Estimates for ideal, clean interfaces

ML-r²SCAN+rVV10 predicts that P6/mmm ThNi2(0001) on Pnma YFeO3(110) (remark: this method failed a lab check: work of separation) has an ideal work of separation of 2.77 J/m2.